Estimates, from a fitted model

Columns: ML-estimated elastic constant C13 [GPa]; ML-estimated fusion temperature [K]; ML-estimated formation enthalpy [eV/atom]; ML-estimated Debye temperature [kelvins]
SrMg(TiO3)2 113 2008 -3.4 590
Ba3 Cu1 O9 Ta2 81 2152 -3.0 366
Na4MoO4 32.2 1105 -1.9 385
Br₀.₁H₁.₉ 1.20 64.0 0.10 166
Ba1 H2 N6 O4 18.3 553 -0.49 241
GaP0.94As0.06O4 26.6 1181 -2.4 401
Ne1 Ti2 65 1210 -0.52 408
Mn₃.₇₅Sn₀.₂₅ 44.1 1470 -0.04 401
B2 C1 Ru2 Y1 150 2112 -0.50 440
Cs2 O4 W1 16.5 1103 -2.4 155
P1 Pd6 Sc3 115 1642 -1.0 274
ErAlP4O13 29.2 1294 -2.9 495
Cl4 Sn1 4.64 290 -1.1 135
B1 C3 Fe7 144 1551 -0.04 523
Zr₀.₈₁Se₁.₉Te₀.₁ 10.7 1560 -1.4 217
F4 H1 Nd1 47.5 851 -3.6 335